crystal	theory	remark	n-type Schottky barrier [eV]
WN (0001) on a CaAl4O7 (11-1) substrate	ML-r2SCAN+rVV10 with HSE06 band edges	this method failed a lab check	1.99